Surrogate-model predictions

Q: What does estimated HSE06 give for Mg on Si's site next to interstitial N in 4H-SiC?
A: The binding energy of the +1 complex is 2 eV.

Task: estimate the ML-HSE06 result for a nearest-neighbor pair of indium on the aluminum site and carbon in place of one aluminum atom in alpha-Al2O3 (space group R-3c).
Answer: binding energy at E_F = the valence band's top 0.2 eV

Q: What does ML-predicted HSE06 give for an extra, interstitial beryllium atom beside a carbon atom occupying an oxygen site in monoclinic ZrO2?
A: The binding energy evaluated at the host's own trapped hole's level is -1.53 eV.

Q: What does ML-estimated HSE06 give for substitutional Y on the Zr site as a nearest neighbour of the V_Hf defect in HfZrO4 (space group Pc) (an ordered alloy)?
A: The pair binding energy (Y_Zr(+1) + v_Hf(0) → Y_Zr–v_Hf(+1)) is 1.23 eV.

Q: What does ML-HSE06 give for P substituting for O and the Sc_Hf substitutional defect on neighbouring sites in monoclinic HfO2?
A: The binding energy (positive if they attract) (between neutral defects) is 2.63 eV.

Q: What does estimated HSE06 give for a Co atom at an interstitial site beside P on the O site in β-Ga2O3?
A: The binding energy of the complex formed via P_O(-1) + Co_i(+1) → P_O–Co_i(0) is 0.65 eV.

Q: What does estimated HSE06 give for Mg on the Ga site next to a missing Ga atom in wurtzite GaN (space group P63mc)?
A: The fixed-charge binding energy (q = -4) is -1.33 eV.

Task: estimate the ML-HSE06 result for the Mo_In-H_i pair in bixbyite In2O3 (space group Ia-3).
Answer: binding energy (positive if they attract) (Mo_In(+1) + H_i(+1) → Mo_In–H_i(+2)) -0.3 eV